# Machine-learning estimates for real and hypothetical materials

[ML-DFT-r2SCAN] Pt5CuHf (space group P4/mmm): predicted band gap with spin-orbit coupling = 0.00 eV
[ML-DFT-r2SCAN] Mn8Ga4Ni2GeC4 (space group P-6m2): permittivity at 633 nm (ε1) = 3.4
[ML-DFT-r2SCAN] Ca2Mg15Ge2 (space group R-3m): daylight through a 10 nm film = 19.4 %
[ML-DFT-r2SCAN] LiSc2C (space group P63/mmc): reflectance (450 nm) = 32.7 %
[ML-DFT-r2SCAN] BeGa2GeN4 (space group I-42m): largest longitudinal e = 0.24 C/m²
[ML-DFT-r2SCAN] Ta6Bi14Ru3O42 (space group P-1): distance to the next conduction band of its spin = 0.05 eV
[ML-DFT-r2SCAN] Th2AuZn2 (space group C2/m): absorption of a small sphere in water (400 to 700 nm) = 19.0 μm²/μm³
[ML-DFT-r2SCAN] PaNi2Ir3 (space group P6/mmm): highest phonon frequency = 296 cm-1
[ML-r2SCAN+rVV10] I4/mcm SrS2(001) on P-3m1 Sm2O2S(0001): interface dipole = 0.54 eV
[ML-DFT-r2SCAN] YAu (space group I4/mmm): hydrostatic bulk modulus = 90 GPa
[ML-r2SCAN+rVV10] NbGa3(001)/V3Sb(110) stack: contact potential = 0.69 eV
[ML-r2SCAN with HSE06 band edges] scandium(III) nitride (space group Fm-3m), Mn_Sc defect, in the growth environment that most promotes this defect (remark: further charges may be stable): formation energy with Fermi level at valence band top (charge +2) = 0.34 eV